Rough figures, taken from calculations and perturbed at random

crystal; symmetry; system; method; remark; result
beta-Si3N4; P63/m; Hf on Si's site next to Mg on Si's site; approximate HSE06; -; binding energy (positive if they attract) (Hf_Si(0) + Mg_Si(0) → Hf_Si–Mg_Si(0)) 0.8 eV
m-zirconium dioxide; -; pair made of a C atom occupying an O lattice site and a Sr atom occupying a Zr lattice site; approximate HSE06; -; binding energy (positive if they attract) (C_O(0) + Sr_Zr(-2) → C_O–Sr_Zr(-2)) 0.77 eV
InGaZnO4; P2/m; Sn on In's site next to a vacancy of Ga, an ordered alloy; approximate HSE06; "Sn_In–v_Ga(+3) can rearrange into a lower defect; the host may rearrange around Sn_In–v_Ga(+3); the host may rearrange around v_Ga(0); v_Ga can rearrange into a lower defect"; binding energy (positive if they attract) (Sn_In(+1) + v_Ga(0) + 2 h⁺ → Sn_In–v_Ga(+3)) 0.77 eV
bixbyite indium(III) oxide; Ia-3; interstitial Sb diffusion, net charge +5; approximate r2SCAN; In r2SCAN a form with the displaced host atom further from the guest, or the host further rearranged, lies up to 1.4 eV below the lowest compact form; migration barrier (in all three dimensions) 1.66 eV
beta-gallium(III) oxide; C2/m; pair made of a C atom occupying an O lattice site and a Ge atom occupying a Ga lattice site; approximate HSE06; -; binding energy (positive if they attract) (Fermi level at the conduction band's bottom) 1.63 eV
Si2N2O; Cmc21; Al on Si's site next to a vacancy of N; approximate HSE06; "Al_Si–v_N can rearrange into a lower defect; v_N(0) can rearrange into a lower defect; v_N can rearrange into a lower defect"; binding energy (positive if they attract) (between neutral defects) 4.42 eV
h-boron nitride; -; pair made of an O atom occupying a N lattice site and a missing B atom; approximate HSE06; v_B can rearrange into a lower defect; binding energy (positive if they attract) (O_N(+1) + v_B(-2) → O_N–v_B(-1)) 4.83 eV
A-lanthana; -; pair made of a Si atom occupying a La lattice site and interstitial O; approximate HSE06; -; binding energy (positive if they attract) (Si_La(+1) + O_i(-2) → Si_La–O_i(-1)) 1.32 eV
monoclinic HfO2; P21/c; W on Hf's site next to a vacancy of Hf; approximate HSE06; "W_Hf–v_Hf can rearrange into a lower defect; v_Hf(-4) may not be converged"; binding energy (positive if they attract) (W_Hf(+2) + v_Hf(-4) → W_Hf–v_Hf(-2)) 2.47 eV
wurtzite AlN; P63mc; O on N's site next to Y on Al's site; approximate HSE06; -; binding energy (positive if they attract) (between neutral defects) 1.12 eV
wurtzite gallium(III) nitride; -; pair made of a C atom occupying a N lattice site and a Sn atom occupying a Ga lattice site; approximate HSE06; -; transition level above valence band (+1/0) -0.07 eV
4H-SiC; P63mc; F on C's site next to interstitial N; approximate HSE06; "F_C–N_i can rearrange into a lower defect; N_i can rearrange into a lower defect"; binding energy (positive if they attract) (between neutral defects) 4.18 eV
BAs; F-43m; Ga migration by the interstitial mechanism, zinc-blende, charge +1; approximate HSE06; "r2SCAN's barrier changed by -0.38 eV from the smaller supercell to the larger, so it may not be converged in the cell's size; In r2SCAN a form with the displaced host atom further from the guest, or the host further rearranged, lies up to 0.8 eV below the lowest compact form; The lowest form's or the saddle's largest moves, in the smaller cell and then in HSE06, add up to over 0.8 Å, so HSE06's value is less sure"; migration barrier (in all three dimensions) 1.2 eV
diamond cubic silicon; -; pair made of substitutional S and an interstitial C atom; approximate HSE06; "S_Si–C_i(0) can rearrange into a lower defect; S_Si–C_i(0) has rearranged away from the named sites; S_Si–C_i can rearrange into a lower defect"; transition level above valence band (+1/0) 0.08 eV
theta-Al2O3; C2/m; Hf on Al's site next to N on O's site; approximate HSE06; -; binding energy (positive if they attract) (Hf_Al(-1) + N_O(-1) → Hf_Al–N_O(-2)) 0.23 eV
alpha-quartz silicon dioxide; P3_221; pair made of an interstitial H atom and interstitial O; approximate HSE06; -; transition level above valence band (0/-1) 2.9 eV
rhombohedral yttrium oxyfluoride; R-3m; vacancy-mediated Sn diffusion on the Y sublattice, doubly negative; approximate r2SCAN; -; migration barrier (within the (0 0 1) plane) 3.47 eV
ordered ferroelectric HZO; Pc; interstitial Ag diffusion, doubly positive, unpaired electrons: 1; approximate HSE06; -; migration barrier (along [1 0 0]) 1.64 eV
TiSi2; Fddd; Ga migration by the vacancy mechanism, C54, on Ti's site, paired with a vacancy of Ti; approximate r2SCAN; -; migration barrier (along [1 0 -1]) 3.39 eV
diamond-cubic germanium; Fd-3m; pair made of substitutional Al and an interstitial Li atom; approximate HSE06; -; binding energy (positive if they attract) (Al_Ge(-1) + Li_i(+1) → Al_Ge–Li_i(0)) 0.62 eV
wurtzite beryllia; P6_3mc; pair made of a missing Be atom and an interstitial H atom; approximate HSE06; -; binding energy (positive if they attract) (v_Be(0) + H_i(+1) → v_Be–H_i(+1)) 1.99 eV
α-quartz germania; P3_121; pair made of a P atom occupying a Ge lattice site and a P atom occupying a Ge lattice site; approximate HSE06; "the host may rearrange around P_Ge–P_Ge(0); the host may rearrange around P_Ge(-1)"; binding energy (positive if they attract) (P_Ge(-1) + P_Ge(+1) → P_Ge–P_Ge(0)) 0.99 eV
garnet Y3Al5O12; Ia-3d; interstitial Na diffusion, singly positive; approximate r2SCAN; -; migration barrier (along [1 -1 1]) 0.67 eV
periclase (magnesia); -; pair made of a Sc atom occupying a Mg lattice site and an interstitial H atom; approximate HSE06; -; binding energy (positive if they attract) (Sc_Mg(+1) + H_i(+1) → Sc_Mg–H_i(+2)) -0.36 eV